Neither calculated nor measured, every value below is a machine-learned model's estimate of what the named method would find. Some random noise has been added.

Applied to the Sc_i defect at the Si(001) face beneath a layer of a-Al0.6Nd0.4O1.5 (remark: an idealized interface; a learned potential made the glass), estimated r²SCAN gives the segregation energy (negative when the best interface site is more stable than a site inside the semiconductor) as -2.1 eV.
Evaluating the interface segregation energy for the B interstitial at the TaSi2 (CrSi2 type)/SiGe(110) interface (remark: an idealized interface) with estimated r²SCAN gives -2.9 eV.
The predicted binding energy (positive if they attract) (between neutral defects) for Si-site vanadium paired with interstitial Zn in zinc-blende SiGe (ordered alloy), using estimated HSE, is 2.9 eV.
Estimated r²SCAN interface segregation energy for the Ru interstitial placed at the C49-TiSi2-on-SiGe(001) interface (remark: an idealized interface): -2.91 eV.
Here the E_b for neutral defects (> 0 is attractive) for the Au–Au complex (Auᵢ–Auᵢ) in anatase titanium(IV) oxide (No. 141) is given by estimated HSE as 0.67 eV.
The binding energy (neutral pair from neutral constituents, positive if bound) that estimated HSE assigns to a pair made of the Li interstitial and the H interstitial in cubic In2O3 is about 0.53 eV.
The entry for In on a host lattice site at the interface of Si(111) with an overlayer of Pd5In3 (remark: an idealized interface) records the estimated r²SCAN interface segregation energy (referenced to the dopant inside the semiconductor, negative if the best interface site attracts it) as -1.5 eV.
Estimated r²SCAN predicts the segregation energy per atom (most stable interface position minus a position inside the semiconductor) for Al at an interstitial site at the interface of SrSi on SiGe(110) (remark: an idealized interface) to be -2.7 eV.
Within estimated r²SCAN, the interface segregation energy (lowest-energy interface site minus semiconductor bulk site) for the H interstitial at the boundary between SiGe(001) and a film of CaBi2 (remark: an idealized interface) comes to -0.7 eV.
The short answer is that the estimated r²SCAN segregation energy (negative when the best interface site is more stable than a site inside the semiconductor) for the Te_Si substitutional defect at the interface between PdSn3 and SiGe(001) (remark: an idealized interface) is -1.9 eV.
Evaluating the E_bind (neutral pair from neutral constituents, > 0 is attractive) for a defect pair of scandium at a substitutional site and tin at a substitutional site in diamond cubic Si (Fd-3m, No. 227) with estimated HSE gives 0.7 eV.
We report the estimated r²SCAN segregation energy (dopant energy at the best interface site minus that inside the semiconductor) for the PtPb4/Ge(111) interface with In occupying one Ge site (remark: an idealized interface) as -0.87 eV.
Density functional theory with estimated r²SCAN puts the interfacial segregation energy (energy at the preferred interface site, taking the semiconductor interior as zero) for the LaH2/Si(111) heterointerface hosting an interstitial Ag atom (remark: an idealized interface) at -0.7 eV.
Estimated impurity-modified work of separation for the Nb(110)-on-Ta2C(0001) interface carrying Si at 1/4 monolayer coverage (remark: not checked against measurements) (estimated r²SCAN): 3.7 J m⁻².
